Within ML-r2SCAN, Ir3Nb on amorphous SiO2 (remark: a learned potential made the glass) is found to have a work of separation W<sub>sep</sub> without relaxation of 1.08 J m⁻².
the GaAsSb (Sb content 93.75%)/InAsP (P content 25%) heterojunction (substrate: InP(001)) was studied in ML-HSE06 + SOC (remark: this method failed a lab check), where its conduction band step from GaAs<sub>0.0625</sub>Sb<sub>0.9375</sub> to InAs<sub>0.75</sub>P<sub>0.25</sub> equals -0.87 eV.
Within ML-r²SCAN+rVV10, a tetragonal W<sub>2</sub>B (101)/cubic InSb (110) junction (remark: this method failed a lab check) is found to have a work of separation per unit area of 2.38 J m⁻².
Within ML-r2SCAN, the (010) surface plane of zirconium tungsten oxide (Zr<sub>2</sub>WO<sub>7</sub>) (P-1) is found to have an E<sub>vac</sub> − E<sub>VBM</sub> of 7.66 eV.